Approximate values from a learned model for materials that may not exist (not calculations).

interface of In0.0625Al0.125Ga0.8125As0.875Sb0.125 with In0.375Al0.25Ga0.375P, pseudomorphic on Hg0.1875Zn0.8125S(001) by ML-HSE06+SOC (remark: this method failed a lab check) => electron barrier from the first layer into the second 0.01 eV
In0.25Ga0.75As0.1875Sb0.8125/In0.5625Al0.4375As on GaSb(001) by ML-HSE06+SOC (remark: this method failed a lab check) => electron barrier from the first layer into the second -0.07 eV